These calculated values have been blurred a little, so none is exact

approximate DFT (r2SCAN) gives P interstitial migration in garnet Y3Al5O12 (Ia-3d, No. 230) (+5 charge state) a migration barrier (in all three dimensions) of 2.79 eV.
approximate hybrid DFT (HSE06) predicts that the N–F complex (N_O–F_i) in bixbyite In2O3 (remark: N_O–F_i can rearrange into a lower defect) has a transition level above valence band (-1/-2) of 2.26 eV.
approximate hybrid DFT (HSE06) gives Be on Ga's site next to Zn on Ga's site in wurtzite GaN (P63mc) a binding energy (positive if they attract) (Be_Ga(-1) + Zn_Ga(-1) → Be_Ga–Zn_Ga(-2)) of -0.08 eV.
approximate hybrid DFT (HSE06) gives Ta interstitial migration in rutile TiO2 (P42/mnm, No. 136) (+5 charge state) (remark: r2SCAN's barrier changed by -0.34 eV from the smaller supercell to the larger, so it may not be converged in the cell's size; In r2SCAN another form that isn't compact lies up to 0.2 eV below the one that the barrier counts from) a migration barrier (within the (0 0 1) plane) of 1.61 eV.
approximate hybrid DFT (HSE06) gives the Sn–vacancy complex (SnGe–VGe) in α-Ge a transition level above valence band (-1/-2) of 0.68 eV.
approximate hybrid DFT (HSE06) predicts that the Al–H complex (Al_Si–H_i) in hafnon (HfSiO4) has a transition level above valence band (+1/0) of 0.46 eV.
approximate hybrid DFT (HSE06) predicts that Ti interstitial migration in rhombohedral YOF (R-3m, No. 166) (+2 charge state, unpaired electrons: 2) (remark: 1 of the search's elastic bands or relaxations gave no result, which could hide a lower path; r2SCAN's barrier changed by +0.44 eV from the smaller supercell to the larger, so it may not be converged in the cell's size; In r2SCAN the search met a form with two or more host atoms on other elements' sites, 3.8 eV under the path's top) has a migration barrier (within the (0 0 1) plane) of 4.34 eV.
approximate hybrid DFT (HSE06) predicts that the Si–vacancy complex (SiSc–VSc) in bixbyite Sc2O3 has a binding energy (positive if they attract) (between neutral defects) of 4.45 eV.
approximate hybrid DFT (HSE06) gives the Hf–N complex (HfSi–NO) in quartz (SiO2) (P3221, No. 154) a transition level above valence band (0/-1) of 3.88 eV.
approximate hybrid DFT (HSE06) predicts that Sn migration by the vacancy mechanism in InP (F-43m) (zinc-blende, on In's site, paired with a vacancy of In, charge -2) has a migration barrier (in all three dimensions) of 2.16 eV.
approximate hybrid DFT (HSE06) predicts that Si on Zn's site next to a vacancy of O in wurtzite ZnO (P63mc) has a binding energy (positive if they attract) (between neutral defects) of -1.25 eV.
approximate DFT (r2SCAN) predicts that Co interstitial migration in rutile SnO2 (P42/mnm, No. 136) (+3 charge state) (remark: At the highest saddle the closed shell isn't the lowest electronic state; If the spin changes on the way, to 2 unpaired electrons, the barrier in r2SCAN could be as low as 1.11 eV; If the spin changes on the way, to 2 unpaired electrons, the barrier in HSE06 could be as low as 0.92 eV; If the spin changes on the way, to 4 unpaired electrons, the barrier in r2SCAN in the smaller cell could be as low as 1.18 eV) has a migration barrier (along [0 0 1]) of 2.53 eV.
approximate hybrid DFT (HSE06) predicts that the B–vacancy complex (BC–VSi) in 3C-SiC (F-43m, No. 216) (remark: B_C–v_Si(0) can rearrange into a lower defect; B_C–v_Si(-1) can rearrange into a lower defect) has a transition level above valence band (0/-1) of 1.3 eV.
approximate DFT (r2SCAN) gives Mg interstitial migration in polar orthorhombic HfO2 (Pca21, No. 29) (+2 charge state) a migration barrier (along [0 0 1]) of 2.65 eV.
approximate hybrid DFT (HSE06) predicts that the Cl–Li complex (ClO–LiGa) in monoclinic Ga2O3 has a binding energy (positive if they attract) (Cl_O(+1) + Li_Ga(-1) → Cl_O–Li_Ga(0)) of 1.4 eV.
approximate hybrid DFT (HSE06) predicts that the C–Hf complex (CAl–HfAl) in alpha-Al2O3 (R-3c, No. 167) (remark: C_Al–Hf_Al(0) has rearranged away from the named sites) has a binding energy (positive if they attract) (between neutral defects) of 3.7 eV.
approximate hybrid DFT (HSE06) predicts that Y on Hf's site next to a vacancy of O in HfZrO4 (Pc) (an ordered alloy) has a binding energy (positive if they attract) (Y_Hf(-1) + v_O(+2) → Y_Hf–v_O(+1)) of 0.5 eV.
approximate hybrid DFT (HSE06) gives the Sc–F complex (Sc_Zr–F_i) in monoclinic ZrO2 (P21/c, No. 14) (remark: Sc_Zr–F_i(0) can rearrange into a lower defect; the host may rearrange around Sc_Zr–F_i(0); Sc_Zr–F_i can rearrange into a lower defect; the host may rearrange around F_i(0); F_i can rearrange into a lower defect) a binding energy (positive if they attract) (Sc_Zr(0) + F_i(0) → Sc_Zr–F_i(0)) of 1.5 eV.
approximate hybrid DFT (HSE06) gives the O–N complex (O_N–N_i) in 2H-AlN (remark: O_N–N_i(-2) has rearranged away from the named sites) a binding energy (positive if they attract) (O_N(+1) + N_i(-3) → O_N–N_i(-2)) of 4.44 eV.
approximate hybrid DFT (HSE06) gives the Y–vacancy complex (YLa–VO) in hexagonal La2O3 (P-3m1, No. 164) a transition level above valence band (+1/0) of 4.32 eV.
approximate hybrid DFT (HSE06) gives As on Ga's site next to O on As's site in zinc-blende GaAs (F-43m) (remark: the host may rearrange around O_As(-1)) a binding energy (positive if they attract) (As_Ga(0) + O_As(-1) → As_Ga–O_As(-1)) of 0.91 eV.
approximate hybrid DFT (HSE06) gives the Be–vacancy complex (BeB–VN) in zinc-blende BN (remark: v_N can rearrange into a lower defect) a binding energy (positive if they attract) (Be_B(-1) + v_N(+3) → Be_B–v_N(+2)) of 2.91 eV.
approximate hybrid DFT (HSE06) predicts that Au interstitial migration in rutile GeO2 (P42/mnm, No. 136) (+1 charge state) has a migration barrier (along [0 0 1]) of 0.83 eV.
approximate hybrid DFT (HSE06) predicts that a substitutional Au atom adjacent to vanadium at an interstitial site in diamond cubic Si has a binding energy (positive if they attract) (Au_Si(-1) + vanadium_i(+1) → Au_Si–vanadium_i(0)) of 1.95 eV.